Surrogate-model predictions (not calculations):

Calculations on Ti₀.₃₁Hf₀.₂₇Zr₀.₂₄Y₀.₁₈O₁.₉₁ glass with ML-r2SCAN+rVV10 (remark: a learned potential made the glass) yield an elastic modulus of 133 GPa. Calculations on NaZnScTe2Se [Cmcm] with ML-r2SCAN+rVV10 yield an estimated E_g of 1.10 eV.